# Learned estimates of DFT results for known or invented materials (not first-principles results)

triclinic Mg2TeS (#2), Te_{S}, growth conditions giving the lowest defect formation energy
functional: ML-r2SCAN+rVV10 with HSE06 band edges
remark: further charges may be stable
formation energy with the Fermi level at midgap: 0.06 eV